Estimates, from a fitted model

Chapter 3 focuses on SnAu8, with an ML-estimated melting point of 1100 kelvin.